{"formula": "In2MgTeSe3", "sg": "P1", "xc": "ML-r2SCAN+rVV10", "electron effective mass [m_e]": 0.194}
{"formula": "VB4O7", "sg": "Cmcm", "xc": "ML-r2SCAN+U", "electron effective mass [m_e]": 14.1}
{"formula": "ZrAuTlTe3", "sg": "Pca2_1", "xc": "ML-r²SCAN", "electron effective mass [m_e]": 0.67}
{"formula": "AmB2F8", "sg": "C2/m", "xc": "ML-r²SCAN", "electron effective mass [m_e]": 0.66}
{"formula": "CuRaGe2O6", "sg": "I4/mmm", "xc": "ML-r²SCAN", "electron effective mass [m_e]": 10.4}
{"formula": "CaAl8O15H4", "sg": "P2_1", "xc": "ML-r²SCAN", "electron effective mass [m_e]": 0.47}
{"formula": "NiCs3H5", "sg": "P4/mbm", "xc": "ML-r²SCAN", "electron effective mass [m_e]": 1.19}
{"formula": "SnHfTe4", "sg": "Cmc2_1", "xc": "ML-r2SCAN+rVV10", "electron effective mass [m_e]": 0.43}
{"formula": "Ga5CuS8", "sg": "P-42m", "xc": "ML-r2SCAN+rVV10", "electron effective mass [m_e]": 0.272}
{"formula": "Mo3GaInO12", "sg": "P1", "xc": "ML-r²SCAN", "electron effective mass [m_e]": 6.7}
{"formula": "PaLaCa2As4", "sg": "P2/m", "xc": "ML-r2SCAN+rVV10", "electron effective mass [m_e]": 0.49}
{"formula": "V2MnSr3O8", "sg": "P2_1", "xc": "ML-r2SCAN+U", "electron effective mass [m_e]": 3.4}
{"formula": "P7H16B9N", "sg": "Cc", "xc": "ML-r2SCAN+rVV10", "electron effective mass [m_e]": 4.0}
{"formula": "Rb2Li2Hf2Se3O3", "sg": "Pc", "xc": "ML-r²SCAN", "electron effective mass [m_e]": 0.96}
{"formula": "SrTlClF2", "sg": "P-1", "xc": "ML-r2SCAN+rVV10", "electron effective mass [m_e]": 0.73}
{"formula": "CdNa2SiO4", "sg": "Pmn2_1", "xc": "ML-r²SCAN", "electron effective mass [m_e]": 0.44}